Estimated by a model fitted to DFT

With ML-r2SCAN+rVV10, we obtain for a film of MoO2(100) [P4_2/mnm] on Li2PdO2(001) [Immm] (remark: this method failed a lab check: work of separation) a work of separation of 0.58 J/m^2.

Calculations on a Ba(110) coating on Ca-terminated CaTiO3(010) with ML-r2SCAN+rVV10 (remark: this method failed a lab check: a work of adhesion's change between two substrates) yield a work of separation of 0.53 J/m^2.

Calculations on a film of YRh2(110) [Fd-3m] on NiSb2(110) [Pnnm] with ML-r2SCAN+rVV10 yield a work of separation of 3.21 J/m^2.

Calculations on Pm-3m PrMg(110) on Pnma YScO3(001) with ML-r2SCAN+rVV10 (remark: this method failed a lab check: work of separation) yield a work of separation of 1.78 J/m^2.